Crystal; Space group; Method; Predicted band gap [eV]
rhombohedral MgSe2; R-3m; ML-rev-vdW-DF2; 0.20